Estimates for ideal, clean interfaces

## Pd₄Se (110)/PtSi (101) stack
ML-estimated r2SCAN+rVV10 results
work of separation: 3.68 J/m²

## P-31c Ti6O(0001) on Fm-3m ScS(100)
ML-estimated r2SCAN+rVV10 results
work of separation: 2.35 J/m²

## Im-3m V(100) on I4/mmm In(110)
ML-estimated r2SCAN+rVV10 results
work of separation: 2.93 J/m²

## Nb₂O₅ (100)/CaF₂ (110) stack
ML-estimated r2SCAN+rVV10 results
work of separation: 0.82 J/m²

## Ag (100)/LaH₂ (111) stack
ML-estimated r2SCAN+rVV10 results
work of separation: 1.55 J/m²

## Pnma PdGe(011) on Pnma Ru4Si3(001)
ML-estimated r2SCAN+rVV10 results
work of separation: 2.53 J/m²

## TiN (100)/ZnRh₂O₄ (100) stack
ML-estimated r2SCAN+rVV10 results
remark: this method failed a lab check: work of separation
work of separation: 3.22 J/m²

## Cu₃VSe₄ (110)/Ge (110) stack
ML-estimated r2SCAN+rVV10 results
work of separation: 1.01 J/m²

## VB₂ (10-12)/TaNi₂ (110) stack
ML-estimated r2SCAN+rVV10 results
work of separation: 4.37 J/m²

## NbAs (001)/GaP (100) stack
ML-estimated r2SCAN+rVV10 results
remark: this method failed a lab check: work of separation
work of separation: 3.25 J/m²

## PtIn₂ (111)/Si (111) stack
ML-estimated r2SCAN+rVV10 results
remark: this method failed a lab check: work of separation
work of separation: 2.07 J/m²

## NbSe₂ (0001)/RuAl₂ (001) stack
ML-estimated r2SCAN+rVV10 results
remark: this method failed a lab check: work of separation
work of separation: 1.28 J/m²

## P63/mmc Nb2AlC(0001) on P4/mmm BaNb7O9(001)
ML-estimated r2SCAN+rVV10 results
work of separation: 2.25 J/m²

## Rh(111) on ZrO2(100) (polar orthorhombic hafnia structure)
ML-estimated r2SCAN+rVV10 results
remark: this method failed a lab check: a work of adhesion's change between two substrates
work of separation: 1.6 J/m²

## Sn(100) on Hf-ended SrHfO3(010) (orthorhombic perovskite structure)
ML-estimated r2SCAN+rVV10 results
remark: this method failed a lab check: a work of adhesion's change between two substrates
work of separation: 0.71 J/m²

## tetragonal GeO₂ (110)/AgAlO₂ (10-10) stack
ML-estimated r2SCAN+rVV10 results
work of separation: 0.49 J/m²

## Cmcm HfGe2(010) on I-4 Cu2ZnSnS4(100)
ML-estimated r2SCAN+rVV10 results
remark: this method failed a lab check: work of separation
work of separation: 1.89 J/m²

## Te (10-10)/SnSe (100) [Pnma] stack
ML-estimated r2SCAN+rVV10 results
work of separation: 0.31 J/m²

## SrMg (110)/ZnCN₂ (110) stack
ML-estimated r2SCAN+rVV10 results
remark: this method failed a lab check: work of separation
work of separation: 1.12 J/m²

## NbPd₃ (101)/Ti₃Al (10-10) stack
ML-estimated r2SCAN+rVV10 results
work of separation: 5.02 J/m²

## Pt₂Ge₃ (100)/MgPd (100) stack
ML-estimated r2SCAN+rVV10 results
work of separation: 3.04 J/m²

## TiSe (10-10)/TiS₃ (101) stack
ML-estimated r2SCAN+rVV10 results
remark: this method failed a lab check: work of separation
work of separation: 0.71 J/m²

## YRh₂ (100)/ZnSe (110) stack
ML-estimated r2SCAN+rVV10 results
remark: this method failed a lab check: work of separation
work of separation: 1.54 J/m²

## FePt (100)/MgAu (110) stack
ML-estimated r2SCAN+rVV10 results
work of separation: 3.07 J/m²